Machine-learning estimates, not calculations

ML-HSE06 run on monoclinic ZrO2, Ba_{Zr}-Mn_{Zr} complex finished: binding energy (positive if they attract) (Ba_Zr(-2) + Mn_Zr(0) → Ba_Zr–Mn_Zr(-2)) = 0.58 eV
ML-predicted HSE06 run on monoclinic HfO2, Lu_{Hf}-Vac_{Hf} complex finished: binding energy (positive if they attract) (Lu_Hf(-1) + v_Hf(0) → Lu_Hf–v_Hf(-1)) = 0.25 eV
ML-predicted HSE06 run on alpha-quartz SiO2 in P3221, Y on Si's site next to a vacancy of Si finished: binding energy (positive if they attract) (Y_Si(-1) + v_Si(-1) → Y_Si–v_Si(-2)) = 2.99 eV
surrogate r2SCAN run on ordered crystalline InGaZnO4, Al_{i} migration, +1 charge state finished: migration barrier = 1.27 eV
ML-estimated HSE06 run on zincite (ZnO), B on Zn's site next to Te on O's site finished: binding energy (positive if they attract) (Fermi level at the conduction band's bottom) = 0.85 eV
surrogate HSE06 run on GaN, Sn_{Ga}-N_{i} complex finished: binding energy (positive if they attract) (Sn_Ga(+1) + N_i(0) → Sn_Ga–N_i(+1)) = -0.13 eV
ML-predicted HSE06 run on MgO in Fm-3m, Bi migration by the interstitial mechanism, rock-salt, charge +3 finished: migration barrier = 2.31 eV
ML-estimated HSE06 run on Si, substitutional Ga dopant neighboring a vanadium interstitial finished: binding energy (positive if they attract) (Ga_Si(-1) + vanadium_i(+1) → Ga_Si–vanadium_i(0)) = 0.66 eV
estimated HSE06 run on hexagonal BN, Re_{B}-C_{i} complex (remark: shallow levels aren't counted) finished: transition level above valence band (-1/-2) = 5.32 eV
ML-HSE06 run on Ge, Nb_{Ge}-Vac_{Ge} complex finished: binding energy (positive if they attract) (Nb_Ge(+1) + v_Ge(-1) → Nb_Ge–v_Ge(0)) = 1.49 eV
ML-predicted HSE06 run on InP, Sr_{In}-Zn_{In} complex (remark: shallow levels aren't counted) finished: transition level above valence band (0/-2) = 0.43 eV
estimated HSE06 run on wurtzite BeO in P63mc, K on Be's site next to Li on Be's site finished: binding energy (positive if they attract) (K_Be(-1) + Li_Be(-1) → K_Be–Li_Be(-2)) = -0.52 eV